ML-r2SCAN+U predicts that MgMn₂Sb₄SO₁₅ (space group P2₁) has an effective mass of electrons of 0.90 mₑ.
ML-r2SCAN+U+rVV10 predicts that RbMnTiCl6 (space group C2/c) has an effective mass of electrons of 17.5 mₑ.
ML-r2SCAN+U predicts that KSb2UBr6 (space group P1) has an effective mass of electrons of 1.29 mₑ.
ML-r2SCAN+rVV10 gives Cs₂Ac₂USe₆ (space group C2/m) an effective mass of electrons of 12.7 mₑ.
ML-r2SCAN+rVV10 predicts that Na₂LiIn₆Ag₃Se₁₂ (space group P4̄3n) has an effective mass of electrons of 0.137 mₑ.
ML-r2SCAN+U predicts that TlNi(SBr₄)₂ (space group P1̄) has an effective mass of electrons of 5.6 mₑ.
ML-r2SCAN+U gives La₄V₂Fe₂N₉O₃ (space group Pbcm) an effective mass of electrons of 2.37 mₑ.
ML-r²SCAN gives K6MnCd2F12 (space group P3) an effective mass of electrons of 0.61 mₑ.
ML-r²SCAN gives CuBiS2 (space group P4/n) an effective mass of electrons of 0.49 mₑ.
ML-HSE06 with spin-orbit coupling where it matters, over all directions gives BeZn3O4 (space group Cm) an effective mass of electrons of 0.32 mₑ.
ML-r²SCAN predicts that Ti₃InO₆ (space group Cmmm) has an effective mass of electrons of 2.08 mₑ.
ML-r²SCAN predicts that Ba₃Sr₈Ca₂O₁₆ (space group P2₁) has an effective mass of electrons of 3.7 mₑ.
ML-r2SCAN+rVV10 gives Na₂MgGeTe₄ (space group I4̄2m) an effective mass of electrons of 0.32 mₑ.
ML-r2SCAN+rVV10 gives TlYW₂O₈ (space group C2/c) an effective mass of electrons of 2.57 mₑ.
ML-r2SCAN+rVV10 predicts that Sr2OBr2 (space group Ibam) has an effective mass of electrons of 0.40 mₑ.
ML-r2SCAN+rVV10 predicts that MgCrO₄·11H₂O (space group P1̄) has an effective mass of electrons of 28 mₑ.